Surrogate-model predictions

- Fm-3m VN(100) on Fd-3m NdMg2(111): ML-r2SCAN+rVV10 work of separation (WoS) 2.04 J m⁻²
- Nb<sub>2</sub>C(100)/LiC(112): ML-r2SCAN+rVV10 (remark: this method failed a lab check: work of separation) work of separation (WoS) 1.96 J m⁻²
- Fm-3m KBr(110) on R-3m AgScO2(01-12): ML-r2SCAN+rVV10 work of separation (WoS) 0.68 J m⁻²
- K2PtCl6(100) [Fm-3m] covered by Ba2HfS4(001) [I4/mmm]: ML-r2SCAN+rVV10 work of separation (WoS) 0.3 J m⁻²
- WP<sub>2</sub>(010)/Ca<sub>2</sub>SiO<sub>4</sub>(110): ML-r2SCAN+rVV10 (remark: this method failed a lab check: work of separation) work of separation (WoS) 0.43 J m⁻²
- I4/mcm Ta2Ni(110) on I4/mcm Ta5Si3(110): ML-r2SCAN+rVV10 work of separation (WoS) 5.08 J m⁻²
- SiTe<sub>2</sub>(0001)/TiRe(111): ML-r2SCAN+rVV10 work of separation (WoS) 2.89 J m⁻²
- rhombohedral InSe(0001)/SrZnO<sub>2</sub>(001): ML-r2SCAN+rVV10 work of separation (WoS) 0.45 J m⁻²
- Hf<sub>5</sub>Si<sub>3</sub>(10-10)/Sr<sub>2</sub>Ta<sub>2</sub>O<sub>7</sub>(010): ML-r2SCAN+rVV10 (remark: this method failed a lab check: work of separation) work of separation (WoS) 2.16 J m⁻²
- Ti(10-10)/LaRh(010): ML-r2SCAN+rVV10 work of separation (WoS) 2.65 J m⁻²
- R3m GeTe(11-20) on Pbcm PbO(100): ML-r2SCAN+rVV10 work of separation (WoS) 0.32 J m⁻²
- ThTe(111)/SnSe(100) (Pnma): ML-r2SCAN+rVV10 (remark: this method failed a lab check: work of separation) work of separation (WoS) 1.62 J m⁻²
- TiSi(210)/NdBO<sub>3</sub>(101): ML-r2SCAN+rVV10 (remark: this method failed a lab check: work of separation) work of separation (WoS) 1.1 J m⁻²
- SiGe(110)/AlInN<sub>2</sub>(100) [wurtzite (11-20)]: ML-r2SCAN+rVV10 work of separation (WoS) 2.18 J m⁻²
- TiAl(101)/SmRh(111): ML-r2SCAN+rVV10 work of separation (WoS) 3.41 J m⁻²
- Fd-3m HfW2(110) on F-43m AlP(110): ML-r2SCAN+rVV10 (remark: this method failed a lab check: work of separation) work of separation (WoS) 3.65 J m⁻²
- TiSe(10-10)/RbCl(110): ML-r2SCAN+rVV10 (remark: this method failed a lab check: work of separation) work of separation (WoS) 0.31 J m⁻²
- SrSb<sub>2</sub>O<sub>6</sub>(10-12)/MgGeN<sub>2</sub>(010): ML-r2SCAN+rVV10 work of separation (WoS) 2.02 J m⁻²
- Re(10-10)/PtSb(10-11): ML-r2SCAN+rVV10 work of separation (WoS) 3.19 J m⁻²
- Ba<sub>2</sub>CaWO<sub>6</sub>(101)/AlN(0001)A: ML-r2SCAN+rVV10 work of separation (WoS) 2.41 J m⁻²
- Pm-3m ZrIr3(111) on P63/mmc K3Bi(0001): ML-r2SCAN+rVV10 (remark: this method failed a lab check: work of separation) work of separation (WoS) 1.35 J m⁻²
- CoB(210)/cubic ZnS(100): ML-r2SCAN+rVV10 (remark: this method failed a lab check: work of separation) work of separation (WoS) 1.34 J m⁻²
- ZrN(100)/MgPd(100): ML-r2SCAN+rVV10 work of separation (WoS) 3.12 J m⁻²
- Sr<sub>2</sub>B<sub>2</sub>O<sub>5</sub>(001)/rhombohedral LaAlO<sub>3</sub>(11-20): ML-r2SCAN+rVV10 work of separation (WoS) 1.33 J m⁻²